{"formula": "P4_2/mnm MgF2 (100)/F-43m CuI (100) interface", "xc": "ML-r2SCAN+rVV10", "minimum distance across the interface d_min [angstrom]": 2.32}
{"formula": "P4/mmm TaRu (110)/I4/mmm NbPd3 (101) interface", "xc": "ML-r2SCAN+rVV10", "minimum distance across the interface d_min [angstrom]": 2.54}
{"formula": "Fm-3m SrF2 (111)/F-43m GaP (111)B interface, coincidence cell 2", "xc": "ML-r2SCAN+rVV10", "minimum distance across the interface d_min [angstrom]": 1.98}
{"formula": "Pnma Ru2Si (010)/C2/m TaAs2 (20-1) interface", "xc": "ML-r2SCAN+rVV10", "minimum distance across the interface d_min [angstrom]": 2.32}
{"formula": "Pm-3m YAg(110) on R-3 CaSnF6(01-12)", "xc": "ML-r2SCAN+rVV10", "minimum distance across the interface d_min [angstrom]": 2.14}
{"formula": "Fm-3m Pb(100) on Pm-3m BaSnO3(100)", "xc": "ML-r2SCAN+rVV10", "minimum distance across the interface d_min [angstrom]": 2.46}
{"formula": "Fm-3m TiN(100) on P4/mmm TiAl(001), fit 3", "xc": "ML-r2SCAN+rVV10", "minimum distance across the interface d_min [angstrom]": 2.10}
{"formula": "P-6m2 LiPd (10-11)/P-3m1 SrMg2Sb2 (0001) interface", "xc": "ML-r2SCAN+rVV10", "minimum distance across the interface d_min [angstrom]": 2.57}